These calculated values have been blurred a little, so none is exact

## Al, Al-site Re with an adjacent Al vacancy, fcc
approximate r2SCAN results
remark: The lowest form has the vacancy as far from the guest as the definition allows, so they may repel, and be kept together only by the definition
rate-limiting migration barrier (in all three dimensions): 2.6 eV